A fitted model's guesses:

Formula & Symmetry & Method & VLT (10 nm film) [%] \\
\hline
BaPd2Pt2Au & Cmmm & ML-r2SCAN & 22.6 \\
La$_4$PtAg$_3$ & Pm, no. 6 & ML-r2SCAN & 38.9 \\
Ba$_2$In$_4$SnSi$_3$ & P$\bar{4}$m2, no. 115 & ML-r2SCAN & 18.4 \\
CaCuSnAs$_2$ & C2/m, no. 12 & ML-r2SCAN+rVV10 & 30.3 \\
VZr$_2$Te$_4$ & C2/c, no. 15 & ML-r2SCAN+rVV10 & 41.1 \\
SrAl$_3$ & Pmmm, no. 47 & ML-r2SCAN & 16.5 \\
Ca2CIrGa4 & P-6m2 & ML-r2SCAN & 37.8 \\
Sc2ZnHfP4 & P2/m & ML-r2SCAN & 29.4 \\
LaMg$_2$In$_2$ & I4/mmm, no. 139 & ML-r2SCAN & 25.0 \\
CrSiSe$_2$ & R$\bar{3}$m, no. 166 & ML-r2SCAN & 34.0 \\
TiTaGe2Sb2 & P4mm & ML-r2SCAN & 16.6 \\
LaIr$_4$Pt$_8$ & I4/mmm, no. 139 & ML-r2SCAN & 18.2 \\
Ni2ZnSi2 & I4/mmm & ML-r2SCAN & 25.9 \\
MnNbAlFeRuPt$_8$ & P$\bar{4}$m2, no. 115 & ML-r2SCAN & 12.7 \\
Sc$_2$Ir$_5$AlB$_2$ & Pmmm, no. 47 & ML-r2SCAN & 22.2 \\
La4Mn5Al6Sb3As5 & P4/mmm & ML-r2SCAN+rVV10 & 29.4 \\
Mg$_6$InSn$_5$ & Immm, no. 71 & ML-r2SCAN & 15.8 \\
La$_2$Si$_{13}$AgSn$_3$Rh$_{15}$ & I$\bar{4}$m2, no. 119 & ML-r2SCAN & 23.6 \\
Ca$_2$Ni$_4$As$_3$P & P$\bar{4}$m2, no. 115 & ML-r2SCAN & 47.4 \\
NiPdSn$_4$ & P4/mmm, no. 123 & ML-r2SCAN & 17.0 \\
TiMo$_2$Ga$_4$ & P$\bar{6}$m2, no. 187 & ML-r2SCAN & 25.4 \\
MnPd$_3$ & P4/mmm, no. 123 & ML-r2SCAN & 20.9 \\
NbTi$_5$P & P4/mmm, no. 123 & ML-r2SCAN & 21.2 \\
BaRhBiSb & Cmcm, no. 63 & ML-r2SCAN+rVV10 & 33.8 \\